Estimates only: a machine-learned model predicted what each named method would give, and no value below is a calculation or measurement. Some random noise has been added.

Question: For the Ga(010)/orthorhombic perovskite-type CaTiO3(001) interface after the addition of P at 1.71 monolayer coverage (remark: not checked against measurements), what is the relaxed separation work (lower of the values for leaving the impurity on the film or on the substrate) in ML-estimated r2SCAN? Answer: 0.1 J/m².
With exchange and correlation described by ML-estimated r2SCAN, the relaxed separation work (lower of the values for leaving the impurity on the film or on the substrate) for Pd(111) deposited over C impurities at 5.6e14 cm⁻² on La2O3(0001) (A-type sesquioxide structure) (remark: not checked against measurements) is 1.4 J/m2.
Note on the Au(111)-on-B-ended aluminium diboride-type NbB2(0001) interface carrying 1.1e15 Cl atoms per square centimetre (remark: not checked against measurements): relaxed film-substrate work of separation with ML-estimated r2SCAN is about 0.8 J/m².
This section concerns the interface between Cr(110) and rock salt-type VC(110) containing Ti at a dose of 2.8e14 cm^-2 (remark: this method has passed no lab check, and failed one on pairs that react), whose separation energy per unit area (after relaxation, impurity kept on the side that minimizes the energy) in ML-estimated r2SCAN+rVV10 is 3.57 J/m2.
For andalusite-type Al2SiO5(101) covered first with S at 9.3 atoms per nm² and then with Pt(111) (remark: this method failed a lab check: a work of adhesion's change between two substrates), the relaxed film-substrate work of separation expected from ML-estimated r2SCAN+rVV10 is 0.64 J/m2.
ML-estimated r2SCAN puts the relaxed separation work (lower of the values for leaving the impurity on the film or on the substrate) for an overlayer of Au(111) on TiN(110) (rock salt structure) with H at an areal density of 4.6 nm^-2 at the buried interface (remark: not checked against measurements) at 1.59 J/m2.
The value we adopt for the ML-estimated r2SCAN work of separation (relaxed, with the impurity staying on whichever surface gives the lower energy) of the Nb(110)/La2O3(0001) (A-type sesquioxide structure) boundary decorated with O at a dose of 5.3e14 cm^-2 (remark: not checked against measurements) is 1.38 J/m².
Question: For the interface between Cu(001) and CoSi(110) (FeSi structure) containing N impurities at 5.5e14 cm⁻² (remark: this method has passed no lab check, and failed one on pairs that react), what is the relaxed film-substrate work of separation in ML-estimated r2SCAN+rVV10? Answer: 2.44 J/m2.
If you need the work of separation after relaxation for the Ta(110)-on-wurtzite-type AlN(11-20) interface carrying F at 8.7 atoms per nm² (remark: not checked against measurements), ML-estimated r2SCAN gives about 0.9 J/m2.
Checked the ML-estimated r2SCAN+rVV10 interfacial work of separation for the Mo(110)/YF3(010) (β-YF3 structure) stack with 4.8e14 atoms/cm² of C between the layers (remark: this method failed a lab check: a work of adhesion's change between two substrates) and got 0.6 J/m².
The ML-estimated r2SCAN+rVV10 functional places the relaxed work of separation for a film of Ir(001) on RuO2(110) (rutile structure) with 0.64 ML of H at the interface (remark: this method has passed no lab check, and failed one on pairs that react) at 1.4 J/m².
This section concerns Al3Sc(111) on TiSi2(111) (C54 structure) with 4.5e14 Mg atoms per square centimetre where the two meet (remark: this method has passed no lab check, and failed one on pairs that react), whose relaxed work of separation in ML-estimated r2SCAN+rVV10 is about 1.7 J/m2.
For the Ag(111)/Ta-ended TaN(0001) (ε-TaN structure) stack with Mn at an areal density of 3.2 nm^-2 between the layers (remark: this method has passed no lab check, and failed one on pairs that react), the separation energy per unit area (after relaxation, impurity kept on the side that minimizes the energy) at the ML-estimated r2SCAN+rVV10 level of theory is about 3.1 J/m2.
With exchange and correlation described by ML-estimated r2SCAN+rVV10, the work of adhesion (energy per area to part the interface into relaxed surfaces, leaving the impurity where the energy is lower) for the Mg(0001)/V-ended A15-type V3Si(001) stack with 7.3 Cl atoms per square nanometre between the layers (remark: this method has passed no lab check, and failed one on pairs that react) is 0.6 J/m².
We consider an interface holding 8.6 atoms of N per square nanometre between Al3Sc(111) and Sn-ended Zr2SnC(0001) (211 MAX structure) (remark: not checked against measurements), for which the ML-estimated r2SCAN relaxed work of separation is about 0.55 J/m².
